{"compound": "trigonal Zn2BaP2", "space_group": "P-3m1", "method": "ML-r2SCAN+rVV10 and r2SCAN", "electron polaron binding [meV]": 20}
{"compound": "tetragonal GaZnAlSe4", "space_group": "I-4", "method": "ML-r2SCAN+rVV10 and r2SCAN", "electron polaron binding [meV]": 14}
{"compound": "monoclinic Ga3FeO6", "space_group": "Cm", "method": "ML-r²SCAN", "electron polaron binding [meV]": 262}
{"compound": "rhombohedral Cu2Sr6Te5Se3", "space_group": "R3m", "method": "ML-r2SCAN+rVV10 and r2SCAN", "electron polaron binding [meV]": 31}
{"compound": "tetragonal ZnLiAsS4", "space_group": "I-4", "method": "ML-r²SCAN", "electron polaron binding [meV]": 60}
{"compound": "YPN2", "space_group": "C2/c", "method": "ML-r²SCAN", "electron polaron binding [meV]": 76}
{"compound": "triclinic ZnBaSe2", "space_group": "P1", "method": "ML-r2SCAN+rVV10 and r2SCAN", "electron polaron binding [meV]": 33}
{"compound": "cubic Ba2Ge5N8", "space_group": "Fm-3m", "method": "ML-r²SCAN", "electron polaron binding [meV]": 56}